Estimates for ideal, clean interfaces

surrogate r2SCAN+rVV10 predicts that I4/m Ti4O5(101) on Fm-3m ScSe(100) has a work of separation of 1.81 J/m².

surrogate r2SCAN+rVV10 gives an YRh2 (111)/CaMg2Sb2 (0001) stack (remark: this method failed a lab check: work of separation) a work of separation of 2.18 J/m².

surrogate r2SCAN+rVV10 predicts that a ZrSi2 (010)/AlTi4N3 (0001) stack has a work of separation of 5.4 J/m².

surrogate r2SCAN+rVV10 gives a Na (111)/Fe (110) stack a work of separation of 1.56 J/m².